Compound & Symmetry & Theory & Result \\
\hline
Mg3NbPd12 & P4/mmm & ML-DFT (r2SCAN) & ε$_{2}$^inter(1 eV) 36.0 \\
MoUMg$_{2}$O$_{6}$ & R3, #146 & ML-r²SCAN+U+rVV10 & magnetic polarization J 0.247 T \\
Mn$_{8}$NbZr$_{3}$ & R3m, #160 & ML-DFT (r2SCAN) & abs(P(E$_{F}$)) 11.1 % \\
IrCo$_{2}$Ca & P4/mmm, #123 & ML-DFT (r2SCAN) & T$_{lum}$ (film thickness 10 nm) 21.3 % \\
MnP$_{4}$S$_{7}$ & C2/m, #12 & ML-r²SCAN+rVV10 & elastic tensor component C$_{13}$ 9 GPa \\
Rh2SnGe & P21/m & ML-DFT (r2SCAN) & solar-weighted absorptance of an optically thick sample 46.9 % \\
Ba$_{3}$Sb$_{3}$P$_{8}$Pd$_{2}$Pt$_{6}$ & Cmcm, #63 & ML-r²SCAN+rVV10 & lowest plasmon energy 15.0 eV \\
MgCeSbN & R$\bar{3}$m, #166 & ML-r²SCAN shifted to the HSE06 gap & direct-transition absorption onset at α = 1 × 10⁴ cm⁻¹ 1.00 eV \\